# Properties predicted by machine learning for possibly hypothetical materials (not simulated directly)

When the (001) Mg$_3$Mo$_2$O$_9$ surface [P2$_1$/m] is calculated with ML-r2SCAN, the F adsorption energy (r2SCAN) is 1.50 eV.
When C on O's site in NiZr2O5 [P21/c] is calculated with ML-r2SCAN with HSE06 band edges (remark: further charges may be stable), the trap level E$_t$ − E$_v$ (0/−) is 2.44 eV.